TlC4O2Cl2 has an ML-estimated ionization energy of 6.42 electron-volts.